Estimates, from a fitted model

# ML-estimated band gap energy [eV]
Gd0.9212In0.0588Eu0.01Tb0.01AlO3 = 6.8
TeSe2 = 1.2
Nd2CClO3 = 3.9
Ba1.6CaGa0.4MoO6 = 2.8
Ti0.9Ge0.1Se2 = 0.13
Cs2AgBiI4.8Br1.2 = 2.0
Sr2Bi6O11 = 2.8
Tb0.97Eu0.03H3O3 = 5.5
Sc5Y3O12 = 5.8
La0.7Nd0.3BiS3 = 1.0
GeZn2 = 0.71
ScNb0.2Ta1.8NO5 = 2.6
Cs0.28Rb0.72SnI3 = 1.5
RbTe3SnAg = 0.75
Cd0.9075Mg0.0185Al0.066Te1.008 = 1.6
CsGe5BS12 = 3.1
ZnSb2S4 = 1.8
LuNiSb0.95P0.05 = 0.20
TlCsSe2 = 1.7
Fe0.8Mn0.2S = 1.2
LaSiSbO2 = 1.2
In2BaSiSe6 = 2.4
Zn0.2Ni0.8Ga2Se4 (I-4, tetragonal) = 1.6
NiC2N2O2 = 3.4